Surrogate-model predictions for possibly hypothetical materials

formula & symmetry & case & method & result \\
\hline
CoFe2GaTe2 & P63/mmc & (10-12) surface & an ML model of the study of adsorption in HSE06+D4 (starting from r²SCAN's structures) & HSE06+D4 adsorption energy of sulfur -0.73 eV \\
GdRu$_4$Sn$_4$Sb$_2$(112) surface & I$\bar{4}$2m & - & ML-RPBE & H adsorption energy (RPBE) -0.71 eV \\
Ba$_3$Li$_5$LaMg$_{15}$Au$_{12}$(101) surface & I$\bar{4}$2m & - & ML-RPBE & energy of adsorption of OOH (GGA-RPBE) 1.84 eV \\
Mo$_2$OsSi$_2$(110) surface & Pnnm & - & an ML model of the study of adsorption in HSE06 (starting from r²SCAN+rVV10's structures) & H adsorption energy (HSE06) -0.76 eV \\
Ni2GaO4 & Fd-3m & (100) surface & ML-RPBE & energy of adsorption of HCOO (GGA-RPBE) -0.94 eV \\
LaIr$_2$Mg$_5$(001) surface & Immm & - & an ML model of the study of adsorption in HSE06 (starting from r²SCAN's structures) & HSE06 adsorption energy of OH -1.70 eV \\
NaPd$_6$Ga$_2$(100) surface & P4$_2$/mnm & - & ML-RPBE & H adsorption energy (RPBE) -0.34 eV \\
Sr$_5$Sn$_2$Bi(001) surface & I4/mcm & - & ML-r2SCAN & r2SCAN E$_{ad}$(CO) -1.19 eV \\
Mg$_3$Ga$_7$(111) surface & C2/m & - & an ML model of the study of adsorption in HSE06 (starting from r²SCAN's structures) & HSE06 adsorption energy of CO -0.37 eV \\
TbCu4Ge(1 1 0) surface & F-43m & - & an ML model of the study of adsorption in HSE06 (starting from r²SCAN's structures) & S adsorption energy (HSE06) -2.41 eV \\
InPd$_7$(101) surface & I4/mmm & - & ML-r2SCAN & ΔE_F* (r2SCAN) 0.03 eV \\
AuO$_2$(211) surface & P4$_2$/mnm & - & ML-RPBE & O adsorption energy (RPBE) 3.02 eV \\